Machine-learning estimates, not calculations

Within estimated r²SCAN, interstitial Si diffusion in zinc-blende gallium(III) arsenide (2- charge state) is found to have a migration barrier of 0.92 eV.
Interstitial W diffusion in 4H-silicon carbide (2+ charge state) was studied in surrogate r²SCAN, where its migration barrier equals 2.8 eV.